Estimated by a model fitted to DFT

[estimated HSE06] HfO2 [Pca21], Be on Hf's site next to La on Hf's site: E_bind ((Be_Hf-La_Hf)³⁻ from Be_Hf²⁻ + La_Hf¹⁻, positive means attraction) = 0.25 eV
[ML-predicted HSE06] HfSiO4 [I41/amd], Sn on Si's site next to W on Hf's site: E_bind ((Sn_Si-W_Hf)¹⁺ from Sn_Si⁰ + W_Hf¹⁺, positive means attraction) = 0.24 eV
[ML-predicted HSE06] periclase (magnesium monoxide), complex formed by a phosphorus substitutional on oxygen and a bromine substitutional on oxygen: E_bind ((Br_O-P_O)¹⁺ from Br_O¹⁺ + P_O⁰, positive means attraction) = 0.46 eV
[ML-HSE06] 2H-moly disulfide, complex formed by an oxygen substitutional on sulfur and a sodium substitutional on molybdenum: E_bind (Fermi level in the middle of the gap, positive means attraction) = 0.98 eV
[ML-estimated HSE06] 4H-carborundum, complex formed by a nitrogen substitutional on carbon and an aluminum substitutional on carbon: E_bind (Fermi level at the conduction band minimum, positive means attraction) = 0.74 eV
[ML-predicted HSE06] monoclinic zirconium(IV) oxide [P2₁/c], complex formed by a strontium substitutional on zirconium and a carbon substitutional on zirconium: E_bind ((C_Zr-Sr_Zr)⁰ from C_Zr⁰ + Sr_Zr⁰, positive means attraction) = 1.91 eV
[surrogate HSE06] c-elemental silicon, complex formed by palladium on a lattice site and bismuth on a lattice site: E_bind ((Bi_Si-Pd_Si)¹⁺ from Bi_Si¹⁺ + Pd_Si⁰, positive means attraction) = 0.22 eV
[surrogate HSE06] diamond (carbon), complex formed by a vacancy and lithium on a lattice site: E_bind (Fermi level in the middle of the gap, positive means attraction) = 7.74 eV
[surrogate HSE06] zinc-blende ZnS [F4̄3m], complex formed by interstitial chromium and a zirconium substitutional on zinc: E_bind ((Zr_Zn-Crᵢ)⁴⁺ from Zr_Zn²⁺ + Crᵢ²⁺, positive means attraction) = -1.49 eV
[ML-HSE06] rhombohedral lanthanum aluminium oxide [R3̄c], complex formed by a strontium substitutional on aluminum and a germanium substitutional on lanthanum: E_bind (Fermi level in the middle of the gap, positive means attraction) = 0.98 eV
[surrogate HSE06] ZB gallium monoarsenide, complex formed by a silicon substitutional on arsenic and a fluorine substitutional on arsenic: E_bind (neutral pair from neutral constituents, positive means attraction) = 1.15 eV
[estimated HSE06] diamond-cubic Ge [Fd-3m], In on Ge's site next to interstitial Fe: E_bind (Fermi level in the middle of the gap, positive means attraction) = 0.45 eV